amorphous In45Sn34Hf21 oxide | ML-r2SCAN (remark: a learned potential made the glass) | static dielectric constant: 16.3
Co4W in No. 87 | ML-r2SCAN | plasma frequency: 4.06 eV
Sr2GeO4 in I4/mmm | ML-r2SCAN0 (remark: without LO-TO splitting) | highest zone-center phonon: 663 cm-1
C12H17N3O2S in No. 7, neutral S vacancy, S-rich limit | ML-r2SCAN | formation energy: 1.09 eV
YFeO3 in No. 161, Mn substitutional on Fe, growth conditions giving the lowest defect formation energy | ML-r2SCAN with HSE06 band edges (remark: further charges may be stable) | formation energy with Fermi level in mid gap: 0.16 eV
a-SiO2/a-HfO2 heterostructure with a ternary oxide interlayer of 50 cation% Ac and 50 cation% Te | ML-r2SCAN (remark: a learned potential made the glass; this method failed a lab check; the HfO2 is largely crystalline) | threshold shift: -0.660 V
ZnGa2Te4 in I-4, (100) surface, from the bulk band edges | ML-HSE06 | ionization potential: 5.94 eV
Sr3YMg27Zn12Pt9 in C2/m | ML-r2SCAN | plasma frequency: 3.63 eV
Cs2CeCr3O12 in R-3m | ML-r2SCAN | formation energy: -2.29 eV/atom
amorphous silicon aluminum yttrium oxynitride (Al/(Si+Al+Y) = 0.37, Y/(Si+Al+Y) = 0.19, N/(N+O) = 0.25) | an ML model of a learned potential | density: 3.30 g/cm³
Be18Ga3Al20O19Ge20(010) slab in No. 8 | ML-r2SCAN | ionization potential: 4.50 eV
Cr3NbS8 in R-3m, neutral Cr vacancy, Cr-rich | ML-r2SCAN+rVV10 | formation energy: 4.84 eV